ML estimates for materials that may not exist (not simulated directly).

## SrSi3O7 in Pnma
ML-r²SCAN results
shear modulus: 35 GPa

## Ca2Ru4PtB4 in Fmmm
ML-r²SCAN results
bulk modulus B: 177 GPa

## Pd4Ti2HfAs4 in Pm
ML-r²SCAN results
formation enthalpy: -0.8 eV per atom

## Si0.84375Ge0.125Sn0.03125/SiGe (50% Ge) heterojunction, (001) orientation, at the in-plane lattice constant of InP
ML-HSE06 + spin-orbit coupling results
remark: this method failed a lab check
conduction band offset Ec(Si0.5Ge0.5) − Ec(Si0.84375Ge0.125Sn0.03125): 0.2 eV

## Pd5SiSb in P4/mmm, (113) surface
ML-r²SCAN+rVV10 results
surface energy per unit area: 1.6 J/m^2

## WO (tungsten(II) oxide) in P4/nmm, (113) face
ML-GGA-PBEsol results
E_vac − EF: 4.3 eV

## a-Ti62Ni28Fe10
ML-r²SCAN results
remark: a learned potential made the glass; the modulus is about 15% above a fully relaxed glass's
modulus of elasticity in tension: 101 GPa

## Ce(001)/BaWO4(001) interface
ML-r²SCAN+rVV10 with HSE06 band edges results
Schottky barrier Φn: 1.1 eV

## Y3Ge6N11 in P4bm
ML-HSE results
predicted band gap: 4.0 eV

## amorphous Si0.9Sr0.1O1.9 on 4H-SiC
ML-r²SCAN with hybrid band edges results
remark: a learned potential made the glass; this method failed a lab check
conduction band offset (Si0.9Sr0.1O1.9 relative to 4H-SiC): 2.7 eV

## non-crystalline S82Te13As5
ML-r²SCAN+rVV10 results
remark: a learned potential made the glass
mass density: 2.8 g/cm³

## Li3SeS3Br in R3m
ML-HSE results
predicted band gap: 3.1 eV

## SrMgTaTe2O8 in P-1
ML-r²SCAN+U results
shear modulus: 29 GPa

## Pt6Ca2Ge3 in P-62m, (20-21) face
ML-r²SCAN results
surface energy per unit area: 1.2 J/m^2

## crystalline CdTi on amorphous Al2O3
ML-r²SCAN results
remark: a learned potential made the glass; this method failed a lab check
effective gate work function φm,eff: 3.8 eV

## FrPa3O2N4 in C2/m, (010) surface
ML-r²SCAN+rVV10 results
ionisation energy: 3.0 eV

## a-SiO2/a-HfO2 heterostructure with a ternary oxide interlayer of 50 cation% La and 50 cation% Sn
ML-r²SCAN results
remark: a learned potential made the glass; this method failed a lab check; the HfO2 is largely crystalline
change in threshold voltage: -0.37 V

## CrLi3AsO6F2 in P1, (100) face, from the bulk band edges
ML-r²SCAN results
ionisation energy: 8.1 eV

## amorphous Zn54Se24In22 oxide
ML-r²SCAN+rVV10 results
remark: a learned potential made the glass
ΔEf: -1.6 eV per atom

## CaMgO2 (calcium magnesium dioxide) in Pmn21
ML-r²SCAN results
shear modulus: 70 GPa

## SnMnAu2Se4 in Pmn21, gold–manganese anti-site defect pair, charge: 0
ML-r²SCAN results
swap energy ΔE_swap for two nearby atoms: 0.2 eV

## Pr2(C2O4)(HPO3)2·4H2O in P-1
ML-r²SCAN results
electron effective mass m*: 16 m_e

## CsCl-type MgTb, (111) face
ML-RPBE results
RPBE-calculated hydrogen adsorption energy ΔE_H*: -0.8 eV

## Ta3O4 in P63/m, (10-10) face
ML-BEEF-vdW, on RPBE's structures results
ΔE_ads of H* (DFT, BEEF-vdW): -1.2 eV

## HfSiS/MoSi2N4 monolayer junction
ML-r²SCAN+rVV10 results
ideal work of separation (unrelaxed): 0.3 J/m^2

## SrTiO3/AgNbO3 heterojunction, (001) orientation, at the in-plane lattice constant of AgNbO3
an ML model of a dielectric-dependent hybrid + spin-orbit coupling results
remark: this method failed a lab check
conduction band offset Ec(AgNbO3) − Ec(SrTiO3): -0.6 eV

## non-crystalline Al2O3-ZrO2-HfO2 (molar ratio 60:33.6:6.4)
ML-r²SCAN with HSE06's shift results
remark: a learned potential made the glass; this method failed a lab check
predicted optical band gap (Tauc): 5.6 eV

## PtP2 (platinum diphosphide) in Pa-3, Sn atom occupying a P lattice site, in the growth that favours it most
ML-r²SCAN with HSE06 band edges results
remark: further charges may be stable
energy of defect formation with the Fermi level at the gap centre: 1.1 eV

## C18H16Cl2N2O10 in P-1
ML-GW (G0W0 from r²SCAN) results
predicted band gap: 4.7 eV

## NbN(100)/Bi2Se3 monolayer junction
ML-r²SCAN+rVV10 with HSE06 band edges results
remark: this method failed a lab check
Schottky barrier Φn: -0.9 eV

## VN(100)/ZrNCl monolayer junction
ML-r²SCAN+rVV10 results
ideal work of separation (unrelaxed): 0.5 J/m^2

## CuAu(101)/MgF2(110) interface
ML-r²SCAN+rVV10 with HSE06 band edges results
Schottky barrier Φn: 3.2 eV